ML estimates for real and hypothetical materials

When the (011) facet of NaB12CP (space group Ima2) is calculated with ML-BEEF-vdW, on RPBE's structures, the E_ads(H) from BEEF-vdW is -0.89 eV.